Properties predicted by machine learning for materials that may not exist (not first-principles results).

## MgIn$_{4}$Sn$_{4}$ in I4/mmm
ML-r²SCAN results
ω$_{p}$: 7.6 eV

## MnGa2 in I4/mmm
ML-r²SCAN results
ω$_{p}$: 5.3 eV

## ZnCo$_{4}$Ir$_{8}$Pd$_{3}$ in Cmmm
ML-r²SCAN results
ω$_{p}$: 4.1 eV

## Yb2FeNiCo2Si2 in P-4m2
ML-r²SCAN results
ω$_{p}$: 2.6 eV

## Be$_{2}$LuIn in Fm-3m
ML-r²SCAN results
ω$_{p}$: 5.3 eV

## Zr$_{8}$Ti$_{2}$CoAg in P4/mmm
ML-r²SCAN results
ω$_{p}$: 2.8 eV

## Pd$_{3}$AuSi in Pbcn
ML-r²SCAN results
ω$_{p}$: 4.8 eV

## RhPt$_{2}$Sn$_{4}$ in C2/m
ML-r²SCAN results
ω$_{p}$: 5.1 eV

## HfTi$_{2}$Se$_{4}$ in C2/m
ML-r²SCAN results
ω$_{p}$: 1.6 eV

## Sr$_{2}$GdO$_{3}$ in P-3m1
ML-r²SCAN results
ω$_{p}$: 2.8 eV

## ScMgNi in Cmcm
ML-r²SCAN results
ω$_{p}$: 4.5 eV

## ZrRuIn in P-62m
ML-r²SCAN results
ω$_{p}$: 2.5 eV

## MgNiRh$_{4}$Ga$_{2}$ in P4/mmm
ML-r²SCAN results
ω$_{p}$: 3.8 eV

## Zr$_{6}$SnSi$_{2}$ in I4/mmm
ML-r²SCAN results
ω$_{p}$: 3.1 eV

## Sr$_{2}$IrZn$_{3}$Al$_{4}$ in Fmm2
ML-r²SCAN results
ω$_{p}$: 4.3 eV

## Mg$_{3}$TaRh$_{4}$ in R-3m
ML-r²SCAN results
ω$_{p}$: 4.1 eV

## Y$_{2}$Co$_{3}$Hf$_{9}$ in Cmcm
ML-r²SCAN results
ω$_{p}$: 2.0 eV

## CsPdBi in P21/m
ML-r²SCAN results
ω$_{p}$: 2.6 eV

## MgNi$_{3}$Si$_{2}$ in Imma
ML-r²SCAN results
ω$_{p}$: 3.8 eV

## Mg$_{2}$NiCaGe$_{2}$ in Ibam
ML-r²SCAN results
ω$_{p}$: 3.4 eV

## Ca$_{2}$Co$_{2}$Cu$_{3}$B$_{4}$ in Fmmm
ML-r²SCAN results
ω$_{p}$: 2.9 eV

## La$_{4}$CoAu$_{2}$ in C2/m
ML-r²SCAN results
ω$_{p}$: 2.6 eV

## HfMoSi in Pnma
ML-r²SCAN results
ω$_{p}$: 3.1 eV

## Li$_{3}$MnAs$_{2}$Se$_{6}$ in C2/m
ML-r²SCAN results
ω$_{p}$: 1.8 eV

## Ra$_{2}$Zr$_{6}$SnAs$_{5}$ in Cm
ML-r²SCAN+rVV10 results
ω$_{p}$: 2.0 eV

## MgZnSnSb2Te in P3m1
ML-r²SCAN+rVV10 results
ω$_{p}$: 0.6 eV

## Ca$_{3}$Zn$_{12}$Sn in P4/mmm
ML-r²SCAN results
ω$_{p}$: 5.4 eV

## Zr$_{2}$AgMg$_{3}$Sn$_{4}$ in P-4m2
ML-r²SCAN results
ω$_{p}$: 3.5 eV

## Sr2Au6GaAl in C2/m
ML-r²SCAN results
ω$_{p}$: 4.2 eV

## AgNi$_{4}$S$_{8}$ in F-43m
ML-r²SCAN results
ω$_{p}$: 2.2 eV

## Mg$_{2}$AuGe in Pmmn
ML-r²SCAN results
ω$_{p}$: 6.4 eV

## Hf$_{4}$Ir$_{7}$Ge$_{6}$ in Im-3m
ML-r²SCAN results
ω$_{p}$: 2.1 eV